{"formula": "a-La₀.₉Sm₀.₁O₁.₅/ML WS₂", "xc": "ML-r2SCAN with hybrid band edges", "remark": "a learned potential made the glass; this method failed a lab check; 4f levels left out", "electron barrier height [eV]": 3.41}
{"formula": "a-Zn₀.₆Sc₀.₄O₁.₂/ML MoSe₂", "xc": "ML-r2SCAN with hybrid band edges", "remark": "a learned potential made the glass; this method failed a lab check", "electron barrier height [eV]": 1.33}